Surrogate-model predictions

hexagonal Tm(10-10)/cubic HfRu(110); surrogate r2SCAN+rVV10; interfacial work of separation 3.28 J/m^2
F-43m CdTe(110) on F-43m HoNiSb(110); surrogate r2SCAN+rVV10; interfacial work of separation 1.45 J/m^2
TaN-terminated ε-Fe2N-type Ta2N(−12−11)/Rh(001) interface; surrogate r2SCAN+rVV10 (remark: this method has passed no lab check, and failed one on pairs that react); interfacial work of separation 5.67 J/m^2
B-type pentoxide-type Nb2O5(100)/Ce(001) interface; surrogate r2SCAN+rVV10 (remark: this method failed a lab check: a work of adhesion's change between two substrates); interfacial work of separation 2.48 J/m^2
P4/mmm TiAlN2(001) [rock salt (100)] on P6/mmm LaZn5(0001); surrogate r2SCAN+rVV10; interfacial work of separation 1.93 J/m^2
cubic TiN(100)/rhombohedral LaCuO3(11-20); surrogate r2SCAN+rVV10; interfacial work of separation 3.64 J/m^2
Re(0001) on OsB2(210) (ruthenium diboride structure); surrogate r2SCAN+rVV10 (remark: this method has passed no lab check, and failed one on pairs that react); interfacial work of separation 4.27 J/m^2
hexagonal Zr5Si3(10-10)/cubic ScPt(110); surrogate r2SCAN+rVV10; interfacial work of separation 3.26 J/m^2
monoclinic LaTaO4(100)/β-Mg2Si(110); surrogate r2SCAN+rVV10; interfacial work of separation 1.01 J/m^2
P4/mmm CoPt(001) on Im-3m Mo(110); surrogate r2SCAN+rVV10; interfacial work of separation 5.64 J/m^2
monoclinic MoO2(010)/tetragonal TiAl3(112); surrogate r2SCAN+rVV10; interfacial work of separation 2.77 J/m^2
Pmn21 Ag3PS4(010) on R-3m RbLaS2(0001); surrogate r2SCAN+rVV10; interfacial work of separation 0.27 J/m^2
rhombohedral LiRhO2(10-14)/tetragonal CdGeAs2(100); surrogate r2SCAN+rVV10; interfacial work of separation 1.26 J/m^2
Pu2C3-type Y2C3(100)/NaCl-type ErAs(100); surrogate r2SCAN+rVV10; interfacial work of separation 1.52 J/m^2
Fm-3m Ir(110) on P63/mmc CuScO2(11-22); surrogate r2SCAN+rVV10 (remark: this method failed a lab check: work of separation); interfacial work of separation 2.64 J/m^2
orthorhombic Pd3Te2(010)/FeB-type ZrGe(110); surrogate r2SCAN+rVV10; interfacial work of separation 2.23 J/m^2